formula & space group & functional & result \\
\hline
As2 Br1 Cl1 Sr4 & P2/m & ML-r2SCAN with spin–orbit coupling & valence-band spin splitting 0.00 meV \\
Li2 Ni16 W1 & P2/m & ML-r2SCAN & degree of spin polarization of the current 41 % \\
C₄H₇FIRhSe₂ & Cc & ML-r2SCAN+rVV10 & second-order elastic constant C44 7.4 GPa \\
C12H10O4SbS2 & C2/c & ML-r2SCAN+rVV10 shifted to the HSE06 gap & double refraction for 589 nm light 0.75 \\